| Formula | Symmetry | System | Method | Result |
|---|---|---|---|---|
| tetragonal FePd | P4/mmm | (101)-oriented surface | ML-RPBE | energy of hydrogen adsorption with the revised Perdew–Burke–Ernzerhof (RPBE) functional -0.32 eV |
| Co2CrGa2 | C2/m | - | ML-DFT-r2SCAN | free-carrier plasma frequency 2.56 eV |